Rough figures, taken from calculations and perturbed at random

approximate HSE06 predicts that the vacancy–N complex (VSe–NSe) in 2H-WSe2 (remark: N_Se–v_Se(-2) has its parts in two layers) has a transition level above valence band (-1/-2) of 1.82 eV.
approximate HSE06 predicts that a zinc divacancy (VZn–VZn) in InGaZnO4 (indium gallium zinc oxide) (space group P2/m) (an ordered alloy) (remark: v_Zn–v_Zn can rearrange into a lower defect) has a transition level above valence band (-1/-3) of 2.68 eV.
approximate HSE06 predicts that Ag on Zn's site next to Na on Zn's site in zinc-blende ZnS (space group F-43m) (remark: the host may rearrange around Ag_Zn–Na_Zn(+1)) has a transition level above valence band (+1/0) of 0.26 eV.
approximate HSE06 predicts that the H–Cl complex (H_i–Cl_O) in cuprite Cu2O has a transition level above valence band (0/-1) of 2.25 eV.
approximate HSE06 gives the Zn–C complex (ZnGa–CN) in GaN (gallium nitride) a transition level above valence band (+4/-1) of 1.19 eV.
approximate HSE06 predicts that the N–C complex (NO–CO) in ordered Hf0.5Zr0.5O2 (space group Pc) (an ordered alloy) (remark: a level of C_O–N_O may be missing) has a transition level above valence band (-1/-3) of 3.57 eV.
approximate HSE06 gives the S–S complex (SO–SO) in m-HfO2 (remark: the host may rearrange around S_O–S_O(+8); S_O–S_O(+8) may not be converged; S_O–S_O(+6) may not be converged; the host may rearrange around S_O–S_O(+6); a level of S_O–S_O may be missing) a transition level above valence band (+8/+6) of 1.02 eV.
approximate HSE06 gives the Hf–C complex (HfSi–CSi) in β-Si3N4 (space group P6_3/m) a transition level above valence band (+1/0) of 1.04 eV.
approximate HSE06 predicts that an oxygen divacancy (VO–VO) in wurtzite BeO (remark: v_O–v_O(-4) may not be converged) has a transition level above valence band (-2/-4) of 8.71 eV.
approximate HSE06 predicts that Zn on In's site next to Zr on In's site in bixbyite In2O3 (space group Ia-3) has a transition level above valence band (+2/+1) of 0.27 eV.
approximate HSE06 predicts that C incorporated on the S sublattice (CS) in 2H-MoS2 (space group P6_3/mmc) has a transition level above valence band (0/-1) of 0.49 eV.
approximate HSE06 predicts that the Se–As complex (SeSi–AsSi) in Si (remark: at or just beyond a band edge in HSE06) has a transition level above valence band (+2/+1) of -0.32 eV.
approximate HSE06 gives the Si–Al complex (SiC–AlSi) in 4H-SiC (remark: Al_Si–Si_C(+5) may not be converged; Al_Si–Si_C(+4) may not be converged) a transition level above valence band (+5/+4) of 0.14 eV.
approximate HSE06 predicts that the Zn–Zn complex (ZnSn–ZnSn) in cassiterite (SnO2) (remark: Zn_Sn–Zn_Sn(-4) may not be converged) has a transition level above valence band (-3/-4) of 2.88 eV.
approximate HSE06 gives antisite N on the B sublattice (NB) in h-BN (space group P6_3/mmc) a transition level above valence band (+1/0) of 2.26 eV.
approximate HSE06 predicts that the vacancy–Cl complex (VO–ClO) in alpha-Al2O3 (remark: the host may rearrange around Cl_O–v_O(-1); the host may rearrange around Cl_O–v_O(-2); a lower state of Cl_O–v_O(-2) may be missing) has a transition level above valence band (-1/-2) of 7.85 eV.